Predictions of a model fitted to DFT (not calculations).

At the ML model of a dielectric-dependent hybrid + spin-orbit coupling level, the SrxPb1−xZrO3 (x = 0.5)/KTaxNb1−xO3 (x = 0.5) heterojunction on a (001) PbZr0.5Hf0.5O3 substrate (remark: this method failed a lab check) shows a conduction band offset E_c(KTa0.5Nb0.5O3) − E_c(Sr0.5Pb0.5ZrO3) of -1.96 eV.

At the ML model of a dielectric-dependent hybrid + spin-orbit coupling level, the PbTiO3/K0.5Na0.5Ta0.75Nb0.25O3 heterojunction on a (001) CaTiO3 substrate (remark: this method failed a lab check) shows a conduction band offset E_c(K0.5Na0.5Ta0.75Nb0.25O3) − E_c(PbTiO3) of 0.01 eV.

According to an ML model of a dielectric-dependent hybrid + spin-orbit coupling, the LaxBi1−xScO3 (x = 0.5)/PbTiO3 heterojunction on a (001) Sr0.5Pb0.5Zr0.5Sn0.5O3 substrate (remark: this method failed a lab check) has a conduction band offset E_c(PbTiO3) − E_c(La0.5Bi0.5ScO3) of -1.13 eV.

According to an ML model of a dielectric-dependent hybrid + spin-orbit coupling, the BaTiO3/CaxPb1−xZrO3 (x = 0.5) heterojunction on a (001) KTaO3 substrate (remark: this method failed a lab check) has a conduction band offset E_c(Ca0.5Pb0.5ZrO3) − E_c(BaTiO3) of 2.01 eV.

At the ML model of a dielectric-dependent hybrid + spin-orbit coupling level, the BaZrO3/PbZrxSn1−xO3 (x = 0.25) heterojunction on a (001) SrZr0.25Sn0.75O3 substrate (remark: this method failed a lab check) shows a conduction band offset E_c(PbZr0.25Sn0.75O3) − E_c(BaZrO3) of -0.79 eV.

According to an ML model of a dielectric-dependent hybrid + spin-orbit coupling, SrSn0.5Ti0.5O3/LaGa0.5Sc0.5O3 on K0.5Na0.5NbO3(001) (remark: this method failed a lab check) has a conduction band offset E_c(LaGa0.5Sc0.5O3) − E_c(SrSn0.5Ti0.5O3) of 1.63 eV.

According to an ML model of a dielectric-dependent hybrid + spin-orbit coupling, the β-(AlxGa1−x)2O3 (x = 0.75)/β-Al0.25In0.25Ga1.5O3 heterojunction on a (001) β-In0.25Ga1.75O3 substrate (remark: this method failed a lab check) has a conduction band offset E_c(β-Al0.25In0.25Ga1.5O3) − E_c(β-Al1.5Ga0.5O3) of -1.17 eV.

At the ML model of a dielectric-dependent hybrid + spin-orbit coupling level, the NaSbO3/SrxPb1−xTiO3 (x = 0.5) heterojunction on a (001) Sr0.5Pb0.5TiO3 substrate (remark: this method failed a lab check) shows a conduction band offset E_c(Sr0.5Pb0.5TiO3) − E_c(NaSbO3) of 1.21 eV.